Machine-learning estimates, not calculations

{"formula": "Fm-3m Al(100) on Fm-3m Xe(100)", "xc": "ML-r2SCAN+rVV10", "remark": "this method failed a lab check: work of separation", "work of separation (WoS) [J m-2]": 0.2}
{"formula": "P212121 BaSiO3(001)/Pnma SrZnO2(001) interface", "xc": "ML-r2SCAN+rVV10", "work of separation (WoS) [J m-2]": 1.4}
{"formula": "P4/nmm CaHCl(001) on Fm-3m PbS(100)", "xc": "ML-r2SCAN+rVV10", "work of separation (WoS) [J m-2]": 0.2}
{"formula": "Au(111) on CaTiO3(100) (orthorhombic perovskite structure)", "xc": "ML-r2SCAN+rVV10", "remark": "this method failed a lab check: a work of adhesion's change between two substrates", "interfacial cleavage energy [J m-2]": 0.6}